Approximate values from a learned model.

crystal, space group, case, functional, remark, result
Na2PtC2, P-3m1, -, ML-r2SCAN meta-GGA, without LO-TO splitting, highest phonon wavenumber at q = 0 (without LO–TO splitting) 1847 cm-1
film of P-4m2 InGaP2 (112) [zincblende (110)] on P2/c scandium tantalate (11-1), -, -, ML-r²SCAN+rVV10, this method failed a lab check, ideal work of separation 0.64 J m-2
"junction between In0.0625Al0.75Ga0.1875N and InxAl1−xN (x = 0.1875), (10−10) orientation, at the in-plane lattice constant of InN", -, -, ML-HSE06 with spin–orbit coupling, this method failed a lab check, conduction band offset (In0.1875Al0.8125N relative to In0.0625Al0.75Ga0.1875N) -0.11 eV
LiRh4Ge4 (101) surface, "Pnma, #62", -, ML-r2SCAN meta-GGA, -, E_vac − EF 4.30 eV
two-layer Ta2Pd3Te5 slab, -, -, ML-r²SCAN+rVV10, this method failed a lab check, W_sep 0.355 J m-2
SnNbO4, "Cm, #8", Sn-on-Nb antisite, ML-r²SCAN with HSE06 band edges, further charges may be stable, (+1/0) donor level above the valence band 0.46 eV
Zr55Ni45 amorphous alloy (at.%), -, -, ML-r2SCAN meta-GGA, a learned potential made the glass, dens. 7.41 g/cm^3
"a-Ta2O5–TiO2 (92.3 mol% Ta2O5, 7.7 mol% TiO2)", -, -, ML-r²SCAN+rVV10, a learned potential made the glass, formation energy relative to the pure elements -3.03 eV per atom
CdBeSe2, "Cm, #8", temperature: 300 K, ML-r2SCAN meta-GGA, -, κ_lat without phonon-isotope scattering 7.0 W/m·K
LiB2, I4/mcm, "Li migration by the vacancy mechanism, path: the easiest", ML-r²SCAN on a learned potential's paths, -, migration energy ΔEm 0.54 eV
KTmZrSe4, "P2/c, #13", "vacant Zr site, under the most favorable growth conditions for the defect", ML-r²SCAN+rVV10 with HSE06 band edges, further charges may be stable, midgap formation energy 2.23 eV
a-Hf0.63P0.33Al0.04O0.86N0.86, -, -, ML-r2SCAN meta-GGA, a learned potential made the glass, static relative permittivity 17.1